Estimated by a model fitted to DFT

Within ML-HSE06 hybrid DFT, a complex of a La-for-In substitution and the Ga vacancy in IGZO in #10 (an ordered alloy) is found to have a complex binding energy (> 0 is attractive) for La(In)^{0} + V(Ga)^{-3} → (La(In)-V(Ga))^{-3} of 0.23 eV.
Cu on Zr's site next to Re on Zr's site in monoclinic ZrO2 in P21/c was studied in ML-estimated HSE06 hybrid DFT, where its complex binding energy (> 0 is attractive) for Cu(Zr)^{-2} + Re(Zr)^{+3} → (Cu(Zr)-Re(Zr))^{+1} equals 1.66 eV.
Within surrogate HSE06 hybrid DFT, a complex of a B-for-C substitution and interstitial Cu in 4H-silicon carbide is found to have a complex binding energy (> 0 is attractive) for neutral pair from neutral constituents of 3.32 eV.
A complex of a Fe-for-Al substitution and a Sb-for-Al substitution in sapphire (aluminum oxide) was studied in estimated HSE06 hybrid DFT, where its complex binding energy (> 0 is attractive) for Fe(Al)^{-1} + Sb(Al)^{0} → (Fe(Al)-Sb(Al))^{-1} equals 0.36 eV.
A complex of an Ag-for-Hf substitution and the O vacancy in baddeleyite-type hafnia was studied in ML-predicted HSE06 hybrid DFT, where its complex binding energy (> 0 is attractive) for Fermi energy at mid-gap equals 2.68 eV.
Within estimated HSE06 hybrid DFT, a complex of a S-for-N substitution and an Y-for-Si substitution in β-silicon nitride in #176 is found to have a complex binding energy (> 0 is attractive) for neutral pair from neutral constituents of 4.74 eV.
A complex of a Mg-for-Ge substitution and a P-for-O substitution in rutile germania in #136 was studied in ML-predicted HSE06 hybrid DFT, where its complex binding energy (> 0 is attractive) for Mg(Ge)^{0} + P(O)^{+3} → (Mg(Ge)-P(O))^{+3} equals 5.02 eV.
Within ML-HSE06 hybrid DFT, a complex of a Cl-for-N substitution and a Ge-for-Ga substitution in wurtzite gallium nitride is found to have a complex binding energy (> 0 is attractive) for Cl(N)^{+2} + Ge(Ga)^{+1} → (Cl(N)-Ge(Ga))^{+3} of -1.36 eV.
A complex of a Cu-for-Ti substitution and a P-for-Ti substitution in rutile (titanium dioxide) was studied in ML-estimated HSE06 hybrid DFT, where its complex binding energy (> 0 is attractive) for Fermi energy at mid-gap equals 0.44 eV.
Within ML-estimated HSE06 hybrid DFT, a complex of a Cu-for-In substitution and a Sr-for-In substitution in bixbyite indium(III) oxide is found to have a complex binding energy (> 0 is attractive) for Fermi level at the host's own trapped hole's level of 0.71 eV.
Within ML-estimated HSE06 hybrid DFT, a complex of a C-for-O substitution and a Ga-for-O substitution in α-quartz silica is found to have a complex binding energy (> 0 is attractive) for C(O)^{0} + Ga(O)^{+1} → (C(O)-Ga(O))^{+1} of 3.54 eV.
A complex of a Zr-for-In substitution and interstitial C in ZB indium phosphide was studied in surrogate HSE06 hybrid DFT, where its complex binding energy (> 0 is attractive) for Zr(In)^{+1} + C(i)^{-1} + e⁻ → (Zr(In)-C(i))^{-1} equals 0.84 eV.
Within ML-HSE06 hybrid DFT, Mg on C's site next to interstitial Cu in C in Fd-3m is found to have a complex binding energy (> 0 is attractive) for neutral pair from neutral constituents of 4.75 eV.
A complex of a Ge-for-Al substitution and a Re-for-Al substitution in wurtzite aluminum nitride was studied in ML-estimated HSE06 hybrid DFT, where its complex binding energy (> 0 is attractive) for Ge(Al)^{+1} + Re(Al)^{+1} → (Ge(Al)-Re(Al))^{+2} equals -0.47 eV.
Within estimated HSE06 hybrid DFT, a complex of substitutional Au and interstitial K in silicon-I is found to have a complex binding energy (> 0 is attractive) for Au(Si)^{0} + K(i)^{+1} → (Au(Si)-K(i))^{+1} of 0.3 eV.
Within ML-predicted HSE06 hybrid DFT, a complex of a F-for-O substitution and a K-for-Ga substitution in monoclinic gallium(III) oxide is found to have a complex binding energy (> 0 is attractive) for Fermi energy at mid-gap of 1.69 eV.